Estimates from a network trained on simulations for materials that may not exist:

We ran ML-r2SCAN with hybrid band edges on ML MoSe2 with an amorphous Lu0.7Y0.3O1.5 overlayer (remark: a learned potential made the glass; this method failed a lab check) and found that its CBM of the insulator relative to the semiconductor is 2.88 eV.

We ran ML-r2SCAN with hybrid band edges on amorphous Al0.5Zr0.5O1.5N0.17 on monolayer WSe2 (remark: a learned potential made the glass; this method failed a lab check) and found that its CBM of the insulator relative to the semiconductor is 1.18 eV.

We ran ML-r2SCAN with hybrid band edges on amorphous Ba0.5Nb0.5O1.27N0.32 on monolayer WSe2 (remark: a learned potential made the glass; this method failed a lab check) and found that its CBM of the insulator relative to the semiconductor is 2.01 eV.

When SiGe with an amorphous Al2Ti2O7 overlayer is calculated with ML-r2SCAN with hybrid band edges (remark: a learned potential made the glass; this method failed a lab check), the CBM of the insulator relative to the semiconductor is 0.88 eV.